Surrogate-model predictions

## SiC (space group P6$_{3}$mc), migration of the Co interstitial, 4H, neutral charge state
surrogate r2SCAN results
migration barrier: 1.36 eV

## Al$_{2}$O$_{3}$ (space group C2/m), migration of the Au interstitial, θ-phase, 3+ charge state
ML-estimated r2SCAN results
migration barrier: 1.11 eV

## ZnS (space group F$\bar{4}$3m), migration of the As interstitial, zinc-blende, 1+ charge state
ML-estimated r2SCAN results
migration barrier: 0.76 eV

## BeO (space group P6$_{3}$mc), migration of the Cu interstitial, wurtzite, 2+ charge state
estimated r2SCAN results
migration barrier: 0.82 eV